Machine-learning estimates, not calculations

* P63/mmc Cr2AlC(10-10) on Fm-3m Ar(100): estimated r²SCAN+rVV10 (remark: this method failed a lab check: work of separation) work of separation 0.18 J/m²
* orthorhombic LaLuO3(001)/α-NaFeO2-type KBiS2(10-14): estimated r²SCAN+rVV10 work of separation 0.65 J/m²
* hexagonal Ti2GaC(0001)/cubic Laves phase YRh2(110): estimated r²SCAN+rVV10 work of separation 4.48 J/m²
* Pm-3m ZrRu(100) on R-3m BaTiF6(11-20): estimated r²SCAN+rVV10 (remark: this method failed a lab check: work of separation) work of separation 1.61 J/m²
* ε-Cu15Si4(100)/cubic SiC2N4(100): estimated r²SCAN+rVV10 (remark: this method failed a lab check: work of separation) work of separation 0.92 J/m²
* Pm-3m Ti3AlN(110) on C2/m HgCdO2(11-1): estimated r²SCAN+rVV10 (remark: this method failed a lab check: work of separation) work of separation 4.49 J/m²
* I4/mcm Zr2Si(101) on P4/mmm TaRu(101): estimated r²SCAN+rVV10 work of separation 3.87 J/m²
* trigonal InSiTe3(0001)/trigonal La2O3(0001): estimated r²SCAN+rVV10 work of separation 0.5 J/m²
* Cu(001) on SrMoO3(110) (cubic perovskite structure): estimated r²SCAN+rVV10 (remark: this method has passed no lab check, and failed one on pairs that react) work of separation 1.46 J/m²
* F-43m ZnSe(100) on C2/c Ba2ZnO3(001): estimated r²SCAN+rVV10 work of separation 1.09 J/m²
* orthorhombic InOF(011)/scheelite ZrGeO4(112): estimated r²SCAN+rVV10 work of separation 1.75 J/m²
* D8m W5Si3(100)/cubic RbH(100): estimated r²SCAN+rVV10 (remark: this method failed a lab check: work of separation) work of separation 1.38 J/m²
* Cu3Au-type NbIr3(110)/body-centered cubic Na(100): estimated r²SCAN+rVV10 work of separation 2.08 J/m²
* Cu(111) on LiCl(001) (rock salt structure): estimated r²SCAN+rVV10 (remark: this method failed a lab check: a work of adhesion's change between two substrates) work of separation 0.37 J/m²
* hexagonal Pm(0001)/cubic TaN(100): estimated r²SCAN+rVV10 work of separation 2.45 J/m²
* tetragonal CoGa3(001)/orthorhombic CuSe2(101): estimated r²SCAN+rVV10 work of separation 2.14 J/m²
* orthorhombic Ru2Si(010)/hexagonal Ti(0001): estimated r²SCAN+rVV10 work of separation 5.38 J/m²
* P42/mnm TaO2(100) on Im-3m K(111): estimated r²SCAN+rVV10 work of separation 1.03 J/m²
* CsCl-type TiTc(100)/cubic CoSi(111): estimated r²SCAN+rVV10 work of separation 4.78 J/m²
* B1 NdSb(100)/tetragonal LaOBr(001): estimated r²SCAN+rVV10 (remark: this method failed a lab check: work of separation) work of separation 0.25 J/m²
* hexagonal TaSi2(10-10)/cubic BaS(100): estimated r²SCAN+rVV10 (remark: this method failed a lab check: work of separation) work of separation 1.08 J/m²
* ζ-Fe2N-type W2C(010)/hexagonal PbI2(0001) [4H polytype]: estimated r²SCAN+rVV10 (remark: this method failed a lab check: work of separation) work of separation 1.29 J/m²
* Sb(0001) on Y-ended YB2(11−21) (aluminium diboride structure): estimated r²SCAN+rVV10 (remark: this method has passed no lab check, and failed one on pairs that react) work of separation 1.37 J/m²
* hexagonal Cr2AlC(0001)/α-GaF3(10-14): estimated r²SCAN+rVV10 (remark: this method failed a lab check: work of separation) work of separation 1.97 J/m²
* Cu3Au(111) on Pd-ended PdCoO2(0001) (delafossite structure): estimated r²SCAN+rVV10 (remark: this method has passed no lab check, and failed one on pairs that react) work of separation 3.87 J/m²
* D03-ordered Fe3Al(100)/hexagonal CdS(10-10): estimated r²SCAN+rVV10 (remark: this method failed a lab check: work of separation) work of separation 1.69 J/m²
* B1 HoS(100)/cubic Li2AgSb(110): estimated r²SCAN+rVV10 (remark: this method failed a lab check: work of separation) work of separation 0.99 J/m²
* hexagonal Sc5Ge3(10-11)/hexagonal Zr5Si3(10-11): estimated r²SCAN+rVV10 work of separation 3.16 J/m²
* monoclinic Pd7Se2(100)/rhombohedral NaRhO2(0001): estimated r²SCAN+rVV10 (remark: this method failed a lab check: work of separation) work of separation 1.14 J/m²
* orthorhombic Y4C5(110)/body-centered cubic Mo(110): estimated r²SCAN+rVV10 work of separation 3.14 J/m²
* body-centered cubic W(100)/orthorhombic Te2SO7(010): estimated r²SCAN+rVV10 (remark: this method failed a lab check: work of separation) work of separation 1.11 J/m²
* cubic TiRu(100)/monoclinic Nb2Se3(10-1): estimated r²SCAN+rVV10 work of separation 2.49 J/m²